Estimates, from a fitted model

For each compound: ML-estimated thermal conductivity λ [W/(cm K)]; ML-estimated shear modulus [GPa]
CaFe1.9Cr0.1O4 is 0.0465, 81
Ca0.01Ba0.99TiGe2O7 is 0.0181, 46.0
HfFeSb is 0.100, 63
NaAlZr3O8 is 0.0238, 69
As3Ru is 0.097, 86
SiAg3P7 is 0.0160, 36.9
La3Al5O12 is 0.068, 79
Tl3Fe2 is 0.055, 24.4
Tm2MnSnP4 is 0.061, 43.0
Zn0.97Be0.03Se is 0.087, 29.6
Tl3AgS2 is 0.00455, 9.6
CrS3Si is 0.0278, 24.8
CoCl is 0.0385, 14.3
Ba5Zr4S13 is 0.0103, 33.6
SFeAg is 0.0167, 27.9
SbYRu is 0.114, 54